Neural-network predictions (not first-principles results):

Calculations on silicon hafnium yttrium oxide glass (Si0.5Hf0.27Y0.23O1.885) with ML-r²SCAN with HSE06's shift (remark: a learned potential made the glass; this method failed a lab check) yield an estimated optical band gap Eg from the Tauc plot of 6.13 eV.
Calculations on Zr12TlInC6Te4 (space group P-6) with ML-r2SCAN yield a G of 85 GPa.
With ML-r2SCAN, we obtain for the Rh host with Pb solute at T = 700 K a free energy of solute segregation to grain boundaries of -0.87 eV.
With ML-r²SCAN+rVV10, we obtain for the interface between Sn (100) and FeB-type ZrSi (111) (remark: this method failed a lab check) a separation work of 1.67 J/m².
With ML-r²SCAN+U, we obtain for NiZrF6 (space group P-1, triclinic) a me* of 24.4 m_0.
With ML-r²SCAN+rVV10, we obtain for the interface between Hf (0001) and orthorhombic perovskite-type LaGaO3 (010) (remark: this method failed a lab check) a separation work of 3.85 J/m².
Calculations on Sc2MnIn (space group P4/mmm, tetragonal) with ML-r2SCAN yield an estimated electronic band gap of 0.00 eV.
Calculations on amorphous As34Ge31Se35 with ML-r²SCAN+rVV10 (remark: a learned potential made the glass) yield an energy of formation ΔEf of -0.04 eV/atom.
Calculations on the O vacancy (VO) in Ga11O15N (space group P1, triclinic) with ML-HSE06 (remark: further charges may be stable) yield an E(+/0) - E_VBM of 2.57 eV.
Calculations on amorphous Fe50P33Co17 with ML-r2SCAN (remark: a learned potential made the glass) yield a material density of 6.92 g/cm³.
With ML-r²SCAN+rVV10, we obtain for the (0001) surface of BaSrSb2 (space group P-62m) a surface energy γ of 0.72 J/m².
Calculations on N vacancy (Vac_N) diffusion in V5ReN3 (space group Cm, monoclinic) (path: the easiest) with ML-r²SCAN on a learned potential's paths yield an activation energy for migration of 2.71 eV.
Calculations on the interface of LaScO3 with PbSnO3 on Sr0.5Ca0.5SnO3(001) with an ML model of a dielectric-dependent hybrid+SOC (remark: this method failed a lab check) yield a conduction-band edge of the second layer above that of the first layer of -2.55 eV.
With ML-r2SCAN, we obtain for the (1 0 0) face of ZnGeTe (space group Pbca, orthorhombic) (from the bulk band edges) an ionisation energy of 4.69 eV.
With ML-r2SCAN, we obtain for Co2OsPd (space group Cmcm, orthorhombic) an estimated electronic band gap of 0.00 eV.
With ML-r²SCAN+rVV10, we obtain for the (001) surface of InSH (space group P21/m) an ionisation energy of 5.96 eV.
With ML-r2SCAN, we obtain for Al and Zn on each other's sites in ZnAl3O5 (space group P21/c) (charge: 0) a site-exchange energy for two neighboring atoms of 1.72 eV.
Calculations on MgIrAgIn (space group F-43m, cubic) with ML-r2SCAN yield an incompressibility of 129 GPa.
With ML-r²SCAN+rVV10, we obtain for Ta2GeMo2Se12 (space group P1, triclinic) an incompressibility of 35.1 GPa.
Calculations on monolayer GaTe on Ir(110) with ML-r²SCAN+rVV10 with HSE06 band edges (remark: this method failed a lab check) yield a φBn of 0.85 eV.
Calculations on Na4PdPtTe4 (space group Pmc21, orthorhombic) (carriers: electrons) with ML-HSE06 without spin-orbit coupling, over all directions yield a me* of 0.45 m_0.
Calculations on the cubic C (110)/cubic YPtSb (100) heterointerface with ML-r²SCAN+rVV10 with HSE06 band edges yield a valence-band edge of the film above that of the substrate of -1.37 eV.
Calculations on InAs/AlAs0.0625Sb0.9375 on InP(001) with ML-HSE06+SOC (remark: this method failed a lab check) yield a conduction-band edge of the second layer above that of the first layer of 1.06 eV.
With ML-r2SCAN, we obtain for the neutral C vacancy (VC) in Y2HfZr5SiC5 (space group I-4m2, tetragonal) (C-rich) a formation energy E_f of 2.16 eV.